(001)-oriented SnLa12GeSb2 surface in No. 123
functional: ML-r²SCAN+rVV10
workfunction: 2.89 eV

(110)-oriented Au3PtMg4 surface in No. 123
functional: ML-r²SCAN
workfunction: 4.12 eV

(010)-oriented Sc2YAs3 surface in No. 71
functional: ML-r²SCAN
workfunction: 4.15 eV

YTi4AlZnGe4 in P3m1, (01-12) surface
functional: ML-r²SCAN
workfunction: 4.20 eV

(01-12)-oriented Hf4ZnC2Bi2 surface in No. 160
functional: ML-GGA-PBEsol
workfunction: 3.87 eV

(30-31)-oriented GaTi3 surface in No. 194
functional: ML-GGA-PBEsol
workfunction: 4.15 eV

(100)-oriented ScZn2Tb2 surface in No. 127
functional: ML-r²SCAN
workfunction: 3.33 eV

(103)-oriented V2YSi2 surface in No. 139
functional: ML-r²SCAN
workfunction: 3.90 eV

(10-1)-oriented LiAs4Cr5 surface in No. 12
functional: ML-r²SCAN
workfunction: 4.37 eV

PtW2C2 in P-3m1, (10-11) surface
functional: ML-GGA-PBEsol
workfunction: 4.86 eV

(02-21)-oriented HfLaN2 surface in No. 166
functional: ML-r²SCAN
workfunction: 2.07 eV

(113)-oriented AlAuV2 surface in No. 123
functional: ML-r²SCAN
workfunction: 4.22 eV

(001)-oriented ZnTe12Mo10 surface in No. 5
functional: ML-r²SCAN+rVV10
workfunction: 5.13 eV

(010)-oriented Ga4In8Zn9Ba3 surface in No. 14
functional: ML-r²SCAN
workfunction: 3.68 eV

(001)-oriented Ni2YSb2 surface in No. 129
functional: ML-r²SCAN
workfunction: 4.25 eV

(001)-oriented Ga3ZnCa2 surface in No. 69
functional: ML-GGA-PBEsol
workfunction: 2.63 eV